Predictions of a model fitted to DFT:

Task: estimate the ML-DFT-r2SCAN result for YNbGa (space group P4/nmm).
Answer: bulk-to-shear modulus ratio 2.44

Task: estimate the ML-DFT-r2SCAN result for CdCoSeS (space group F-43m) (at 300 K).
Answer: phonon frequency at which cumulative κ<sub>lat</sub> reaches 50% of the total 35.9 cm-1

Q: What does ML-r2SCAN+rVV10 give for Cu<sub>4</sub>Ag<sub>3</sub>Ga<sub>2</sub> (space group P4/mmm, #123)?
A: The mass per unit volume is 9.5 g/cc.

Q: What does ML-DFT-r2SCAN give for La<sub>2</sub>Zr<sub>9</sub>CdSn<sub>7</sub>Au<sub>4</sub> (space group P-3m1, #164)?
A: The energy of formation including the spin-orbit interaction is -0.67 eV atom⁻¹.

Q: What does ML-DFT-r2SCAN give for Y<sub>2</sub>Zr<sub>3</sub>In (space group P-3m1, #164)?
A: The density of states at the Fermi level is 0.96 per eV per atom.

Q: What does ML-r2SCAN+rVV10 give for CsAuO<sub>2</sub>Se (space group C2/c, #15)?
A: The elastic modulus is 22.1 GPa.

Task: estimate the ML-DFT-r2SCAN result for SrMg<sub>3</sub>(CO<sub>3</sub>)<sub>4</sub> (space group R32, #155).
Answer: m<sub>e</sub>* (∥ ab) 2.22 m_0

Task: estimate the ML-DFT-r2SCAN result for Fe<sub>2</sub>Ir<sub>5</sub>Ge (space group Pbam, #55).
Answer: ρλ 23.9 ×10⁻¹⁶ Ω m²

Q: What does ML-DFT-r2SCAN give for GdTaO<sub>4</sub> (space group C2/c, #15)?
A: The cohesive energy of the solid is 7.39 eV atom⁻¹.

Task: estimate the ML-DFT-r2SCAN result for GeBi<sub>2</sub>Si<sub>2</sub>S<sub>8</sub> (space group Cc, #9).
Answer: average sound velocity 1.97 km/s

Task: estimate the ML-DFT-r2SCAN result for La4GaSeS2 (space group P2/m).
Answer: ε<sub>2</sub> at 1.5 eV excluding the intraband (Drude) term 11.0

Task: estimate the ML-DFT-r2SCAN result for YNbAl<sub>4</sub>FeGe<sub>2</sub> (space group I4/mmm, #139).
Answer: magnetisation μ<sub>0M</sub> 0.006 T